Properties predicted by machine learning for known or invented materials (not simulated directly).

[ML-DFT-r2SCAN] trigonal Ba3Y2UO9 (P-3m1): effective mass of electrons = 33 mₑ
[ML-r²SCAN+U] Gd2Ni2O5 (Pbam), (130) surface: ionization potential (IP) = 4.88 eV